A fitted model's guesses for materials that may not exist:

According to ML-r2SCAN+rVV10, Sr2Be2AlAsSe4 (P1) has an average lattice thermal conductivity κ_L at 300 K without isotope scattering (Boltzmann transport equation, r2SCAN) of 2.1 W m-1 K-1.
At the ML-r2SCAN+rVV10 level, the interface between Au(111) and Si-terminated La₂SiO₅(010) (X1 oxyorthosilicate type) (remark: this method failed a lab check) shows an ideal work of separation (W_sep) of 0.7 J m-2.
According to ML-DFT (r2SCAN), Co₂Ga₃Hf₅Zn₅ (Imm2) has an intraband plasma frequency of 2.4 eV.
According to ML-r2SCAN+rVV10, B₃Cs₄GaH₄ (C2) has a hole effective mass m_h* of 2.9 m_0.
According to ML-HSE06 + SOC, the junction between In₀.₄₃₇₅Al₀.₅₆₂₅As₀.₄₃₇₅Sb₀.₅₆₂₅ and InAlAs (In content 25%) (substrate: InP(110)) (remark: this method failed a lab check) has a valence band lineup (In₀.₄₃₇₅Al₀.₅₆₂₅As₀.₄₃₇₅Sb₀.₅₆₂₅ measured from In₀.₂₅Al₀.₇₅As) of 0.8 eV.
According to an ML model of an optimally tuned hybrid with spin-orbit coupling, CdSiN2 (Pna21) has a predicted band gap of 3.3 eV.
According to ML-hybrid DFT (HSE06), Cu₂FeO₇ScSr₂ (Ima2) has a predicted band gap of 2.8 eV.
At the ML-HSE06 + SOC level, the junction between InGaSb (In content 12.5%) and AlPSb (Sb content 12.5%) (substrate: GaP(001)) (remark: this method failed a lab check) shows a conduction band lineup (AlP₀.₈₇₅Sb₀.₁₂₅ measured from In₀.₁₂₅Ga₀.₈₇₅Sb) of -0.1 eV.